Throughout this document, values are a machine-learned model's estimates of what the named functional would produce, not calculations or measurements. Some random noise has been added.

The entry for Si (Fd-3m) containing a substitutional Fe atom and the Cl_i defect as nearest neighbours records the ML-HSE06 binding energy (neutral pair relative to its separate neutral parts, positive if bound) as 1.5 eV.
ML-HSE06 pair binding energy (neutral charge states, negative if unbound) for the Ni_Ge substitutional defect adjacent to a single Fe interstitial in SiGe (F-43m): about 1.5 eV.
The incremental binding energy (separate cluster and interstitial minus the combined complex, all neutral) for silicon containing the Ta_i defect attached to a single Ga3V defect, according to ML-HSE06, is 2.29 eV.
The entry for Zn at an interstitial site added to a complex of one vacancy and four Te on adjoining lattice sites in Si (Fd-3m) (remark: all defects neutral) records the ML-HSE06 incremental interstitial binding energy as 0.3 eV.
The entry for Ti at an interstitial site and an interstitial Nb atom in adjacent positions in the Ge (Fd-3m) lattice records the ML-HSE06 binding energy (energy released when two neutral defects form a neutral pair) as 1.2 eV.
Within ML-HSE06, the overall binding energy for a complex of one vacancy and one Ga and two Se on adjoining lattice sites in Si (Fd-3m) (remark: all defects neutral) comes to 6.5 eV.
Evaluating the interstitial trapping energy (energy before capture minus energy after, neutral charge states throughout) for a complex of one vacancy and three Be on adjoining lattice sites in Ge with the Co_i defect attached with ML-HSE06 gives about 1.6 eV.
For reference, the ML-HSE06 pair binding energy (energy of the isolated neutral defects minus that of the neutral pair) for an interstitial W atom and Zn at a site normally held by Si side by side in SiGe is 1.63 eV.
Within ML-HSE06, the total neutral-cluster binding energy for a single As2Se2V defect in Ge (Fd-3m) comes to about 7.4 eV.
In the ML-HSE06 description of the first-neighbour pair formed by In substituting for Ge and an extra W atom between lattice sites in SiGe, ordered as zinc blende (the real alloy is random), the binding energy (drop in energy from two distant neutral defects to one neutral pair) is about 1.68 eV.
For a system consisting of the nearest-neighbour configuration of substitutional Cd and the Fe interstitial in Si, the ML-HSE06 defect binding energy (pair and separate parts all uncharged, positive means bound) is 1.8 eV.
For one S atom in an interstitial position trapped by a monovacancy with two As substituted in its first shell in Si (Fd-3m), we find the ML-HSE06 interstitial trapping energy (energy before capture minus energy after, neutral charge states throughout) to be 3.51 eV.
Using ML-HSE06, we find that the pair dissociation energy (energy needed to split the neutral pair into isolated neutral defects) for the Au_Ge substitutional defect and Se occupying one Ge site side by side in SiGe, ordered as zinc blende (the real alloy is random) is 1.3 eV.
The ML-HSE06 result for the pair stabilization energy (energy saved by combining two neutral defects into a neutral complex) of a complex of a single Co interstitial and one Ca atom in place of a host Ge atom at nearest-neighbour separation in SiGe is 2.86 eV.
Density functional theory with ML-HSE06 puts the incremental interstitial binding energy for the Zn_i defect bound to a complex of one vacancy and four Ge on adjoining lattice sites in silicon (remark: all defects neutral) at 4.82 eV.
For reference, the ML-HSE06 pairing energy (isolated neutral defects minus neutral pair, positive if bound) for the Al_i defect and a single As atom replacing Si on neighbouring sites in SiGe (F-43m) is 0.22 eV.
The entry for the nearest-neighbour configuration of interstitial Nb and one Pt atom in place of a host Ge atom in SiGe records the ML-HSE06 association energy (energy released on pairing, with all species neutral) as 1.94 eV.
